Neural-network predictions for possibly hypothetical materials (not simulated directly)

ML-r²SCAN predicts that a dilute Se solute in W in P63/mmc has a heat of solution from its element of 3.11 eV.